Estimated by a model fitted to DFT

Within ML-predicted r²SCAN+rVV10, P63/mmc AlTi4N3(0001) on R-3c TeO3(01-12) (remark: this method failed a lab check: work of separation) is found to have a work of separation of 10.31 J/m².
Pbcn Mo2C(010) on P3121 IrGe4(0001) was studied in ML-predicted r²SCAN+rVV10, where its work of separation equals 3.38 J/m².
Within ML-predicted r²SCAN+rVV10, hexagonal Na3As(10-10) on top of rhombohedral BaNiF6(11-20) is found to have a work of separation of 2.08 J/m².
rhombohedral PdCoO2(01-12) on top of face-centered cubic Ni(110) was studied in ML-predicted r²SCAN+rVV10, where its work of separation equals 2.69 J/m².
Within ML-predicted r²SCAN+rVV10, I-42m Zr3GeO8(001) on P42/mmc PtS(101) is found to have a work of separation of 1.03 J/m².
Within ML-predicted r²SCAN+rVV10, Pm-3m HfIr3(100) on P43212 ZnP2(001) (remark: this method failed a lab check: work of separation) is found to have a work of separation of 3.01 J/m².
P2/c ZnWO4(010) on Cmcm CsCuO(010) was studied in ML-predicted r²SCAN+rVV10, where its work of separation equals 0.42 J/m².
Within ML-predicted r²SCAN+rVV10, orthorhombic YSi(010) on top of hexagonal SrCuAs(11-20) (remark: this method failed a lab check: work of separation) is found to have a work of separation of 1.44 J/m².
olivine-type BeAl2O4(100) on top of orthorhombic Sr2Sn(101) was studied in ML-predicted r²SCAN+rVV10, where its work of separation equals 2.46 J/m².
P42/mnm RuO2(100) on Pm-3m SmRh(100) was studied in ML-predicted r²SCAN+rVV10, where its work of separation equals 4.54 J/m².
Within ML-predicted r²SCAN+rVV10, Zr(0001) bonded to Mg-terminated MgB2(0001) (remark: this method has passed no lab check, and failed one on pairs that react) is found to have a work of separation of 2.61 J/m².
tetragonal CuAl2(110) on top of orthorhombic SrNbO3(010) was studied in ML-predicted r²SCAN+rVV10, where its work of separation equals 1.92 J/m².
Within ML-predicted r²SCAN+rVV10, orthorhombic Ni2Ge(001) on top of hexagonal Mg(10-11) is found to have a work of separation of 2.98 J/m².
Within ML-predicted r²SCAN+rVV10, cubic TiIr3(100) on top of cubic SiGe(110) (remark: this method failed a lab check: work of separation) is found to have a work of separation of 4.42 J/m².
Within ML-predicted r²SCAN+rVV10, cubic TiN(100) on top of L12 ThRh3(100) is found to have a work of separation of 3.95 J/m².
hexagonal LiPd(0001) on top of monoclinic LaNbO4(110) was studied in ML-predicted r²SCAN+rVV10 (remark: this method failed a lab check: work of separation), where its work of separation equals 0.93 J/m².